interface between K(110) and wurtzite-structured BeO(10−10)
functional: ML-r2SCAN+rVV10 with HSE06 band edges
E_c − E_F at the interface: 3.49 eV

LiAg23IrSb7O32 (space group C2), (100) surface
functional: ML-DFT-r2SCAN
surface energy: 0.77 J/m²

amorphous silicon aluminum magnesium oxide (Si0.63Al0.31Mg0.06O1.785)
functional: an ML model of a learned potential
dens.: 2.37 g/cc

orthorhombic Ag3 As2 Cu1 Ni4 Sb12 (space group Cmc21)
functional: ML-DFT-HSE06
predicted bandgap: 0.00 eV

monoclinic O8 Si1 Ti1 Zr2 (space group Cc), interchange of one Si atom and one Ti atom, charge: 0
functional: ML-DFT-r2SCAN
defect formation energy E_form of a closely spaced antisite pair: 1.17 eV

YNi3 on 6H-SiC(000-1)
functional: ML-r2SCAN with HSE06 band edges
remark: this method failed a lab check
E_c − E_F at the interface: 1.15 eV

rhombohedral I1 K2 N3 (10-14) (space group R-3m)
functional: ML-DFT-r2SCAN
ionisation energy: 5.44 eV

orthorhombic F8 Ge1 Zn3 (space group C222)
functional: ML-DFT-r2SCAN
predicted bandgap: 4.35 eV

Al0.875Ga0.125As0.6875P0.3125–AlAs heterointerface on Ge(110)
functional: ML-HSE06 + spin-orbit coupling
remark: this method failed a lab check
valence band offset ΔE_v (positive if lower in AlAs): -0.03 eV

orthorhombic B2 Pu1 Tc1 (0 0 1) (space group Pnma)
functional: ML-DFT-PBEsol
vacuum work function: 3.44 eV

SrCr2Cu4WO14 (space group P2/m)
functional: ML-GW (G0W0@r2SCAN)
predicted bandgap: 2.03 eV

amorphous La43Sb39Sc9Ga9 oxide
functional: an ML model of a learned potential
dens.: 5.24 g/cc